Task: estimate the ML-HSE06 + SOC result for the interface of InP0.75As0.25 with In0.125Al0.75Ga0.125P0.8125Sb0.1875 on a (001) AlAs0.6875P0.3125 substrate (remark: this method failed a lab check).
Answer: valence-band offset (InAs0.25P0.75 minus In0.125Al0.75Ga0.125P0.8125Sb0.1875) 0.28 eV

Q: What does ML-HSE06 + SOC give for the interface of Ge0.03125Si0.96875 with MgSe0.5S0.5 on a (001) Ge substrate (remark: this method failed a lab check)?
A: The valence-band offset (Si0.96875Ge0.03125 minus MgS0.5Se0.5) is 1.93 eV.

Task: estimate the ML-HSE06 + SOC result for the interface of MgTe0.1875Se0.8125 with ZnTe on a (110) GaAs substrate (remark: this method failed a lab check).
Answer: valence-band offset (MgSe0.8125Te0.1875 minus ZnTe) -1.38 eV

Task: estimate the ML-HSE06 + SOC result for Si0.625Ge0.375/GaAs on InP(001) (remark: this method failed a lab check).
Answer: valence-band offset (Si0.625Ge0.375 minus GaAs) 0.13 eV

Q: What does ML-HSE06 + SOC give for CdS0.125Se0.875/Cd0.3125Mg0.6875Se0.5Te0.5 on InAs0.5625Sb0.4375(110) (remark: this method failed a lab check)?
A: The valence-band offset (CdS0.125Se0.875 minus Cd0.3125Mg0.6875Se0.5Te0.5) is -0.05 eV.

Task: estimate the ML-HSE06 + SOC result for the interface of InAs with InP0.375As0.625 on a (001) In0.375Al0.625As substrate (remark: this method failed a lab check).
Answer: valence-band offset (InAs minus InAs0.625P0.375) 0.20 eV

Q: What does ML-HSE06 + SOC give for the interface of Ga0.25Al0.75As with Al0.875In0.125As on a (001) GaAs substrate (remark: this method failed a lab check)?
A: The valence-band offset (Al0.75Ga0.25As minus In0.125Al0.875As) is 0.01 eV.

Task: estimate the ML-HSE06 + SOC result for the interface of MgS with GaSb0.4375As0.5625 on a (001) ZnSe0.25Te0.75 substrate (remark: this method failed a lab check).
Answer: valence-band offset (MgS minus GaAs0.5625Sb0.4375) -2.35 eV

Q: What does ML-HSE06 + SOC give for the interface of In0.625Al0.0625Ga0.3125As with In0.125Al0.875As0.125Sb0.875 on a (001) Al0.125Ga0.875As0.75Sb0.25 substrate (remark: this method failed a lab check)?
A: The valence-band offset (In0.625Al0.0625Ga0.3125As minus In0.125Al0.875As0.125Sb0.875) is -0.51 eV.

Q: What does ML-HSE06 + SOC give for the interface of Ga0.625Al0.375As with In0.3125Al0.4375Ga0.25As on a (001) GaAs substrate (remark: this method failed a lab check)?
A: The valence-band offset (Al0.375Ga0.625As minus In0.3125Al0.4375Ga0.25As) is -0.08 eV.

Task: estimate the ML-HSE06 + SOC result for the interface of Ge with ZnSe0.6875S0.3125 on a (001) Si0.75Ge0.25 substrate (remark: this method failed a lab check).
Answer: valence-band offset (Ge minus ZnS0.3125Se0.6875) 1.68 eV

Q: What does ML-HSE06 + SOC give for Zn0.5Cd0.5Se/InAs0.1875P0.5Sb0.3125 on Zn0.125Cd0.875Se(001) (remark: this method failed a lab check)?
A: The valence-band offset (Zn0.5Cd0.5Se minus InAs0.1875P0.5Sb0.3125) is -0.95 eV.

Q: What does ML-HSE06 + SOC give for the interface of In0.5Al0.375Ga0.125As with Mg0.75Hg0.25S on a (110) InAs substrate (remark: this method failed a lab check)?
A: The valence-band offset (In0.5Al0.375Ga0.125As minus Hg0.25Mg0.75S) is 1.35 eV.

Task: estimate the ML-HSE06 + SOC result for the interface of In0.125Ga0.875As0.8125P0.1875 with Ga0.25Al0.75As on a (110) Ge substrate (remark: this method failed a lab check).
Answer: valence-band offset (In0.125Ga0.875As0.8125P0.1875 minus Al0.75Ga0.25As) 0.39 eV

Q: What does ML-HSE06 + SOC give for the interface of Ga0.5625Al0.4375As with Ga0.4375In0.5625P on a (110) AlAs substrate (remark: this method failed a lab check)?
A: The valence-band offset (Al0.4375Ga0.5625As minus In0.5625Ga0.4375P) is 0.19 eV.

Task: estimate the ML-HSE06 + SOC result for Si0.5625Ge0.4375/Al0.25Ga0.75P on GaP0.875Sb0.125(001) (remark: this method failed a lab check).
Answer: valence-band offset (Si0.5625Ge0.4375 minus Al0.25Ga0.75P) 0.68 eV

Task: estimate the ML-HSE06 + SOC result for the interface of In0.125Al0.8125Ga0.0625P with GaP0.6875As0.3125 on a (001) GaAs substrate (remark: this method failed a lab check).
Answer: valence-band offset (In0.125Al0.8125Ga0.0625P minus GaAs0.3125P0.6875) -0.64 eV

Task: estimate the ML-HSE06 + SOC result for the interface of In0.75Ga0.25As0.75Sb0.25 with In0.9375Ga0.0625As0.75P0.25 on a (110) InAs substrate (remark: this method failed a lab check).
Answer: valence-band offset (In0.75Ga0.25As0.75Sb0.25 minus In0.9375Ga0.0625As0.75P0.25) 0.29 eV

Q: What does ML-HSE06 + SOC give for the interface of Zn0.375Mg0.625S0.1875Te0.8125 with Al0.375Ga0.625As0.0625Sb0.9375 on a (001) In0.6875Al0.3125As substrate (remark: this method failed a lab check)?
A: The valence-band offset (Zn0.375Mg0.625S0.1875Te0.8125 minus Al0.375Ga0.625As0.0625Sb0.9375) is -1.16 eV.

Task: estimate the ML-HSE06 + SOC result for the interface of Ga0.125In0.875As with In0.25Al0.4375Ga0.3125Sb on a (001) InP substrate (remark: this method failed a lab check).
Answer: valence-band offset (In0.875Ga0.125As minus In0.25Al0.4375Ga0.3125Sb) -0.67 eV

Task: estimate the ML-HSE06 + SOC result for ZnTe/CdSe0.75Te0.25 on GaAs(001) (remark: this method failed a lab check).
Answer: valence-band offset (ZnTe minus CdSe0.75Te0.25) 0.53 eV

Q: What does ML-HSE06 + SOC give for the interface of GaAs with InP0.75As0.25 on a (001) AlAs0.5P0.5 substrate (remark: this method failed a lab check)?
A: The valence-band offset (GaAs minus InAs0.25P0.75) is 0.09 eV.

Q: What does ML-HSE06 + SOC give for the interface of AlSb0.1875As0.8125 with Ge0.5Si0.5 on a (001) Zn0.3125Cd0.6875Se substrate (remark: this method failed a lab check)?
A: The valence-band offset (AlAs0.8125Sb0.1875 minus Si0.5Ge0.5) is -0.63 eV.

Q: What does ML-HSE06 + SOC give for the interface of GaSb0.5P0.5 with In0.625Al0.1875Ga0.1875As on a (110) In0.25Al0.75As substrate (remark: this method failed a lab check)?
A: The valence-band offset (GaP0.5Sb0.5 minus In0.625Al0.1875Ga0.1875As) is 0.20 eV.